ML-r2SCAN with HSE06 band edges predicts that K substituting for Ba (KBa) in BaY2Si2O7F2 in P-1 (in the growth that favours it most) (remark: further charges may be stable) has a formation energy with the Fermi level at midgap of -0.76 eV.

ML-r²SCAN gives Cu2MnTe3 in P21/m a formation energy of -0.23 eV atom⁻¹.